CoNiSe4 in bilayer form by ML-r²SCAN+rVV10 (remark: this method failed a lab check) -> interlayer separation energy 0.686 J/m²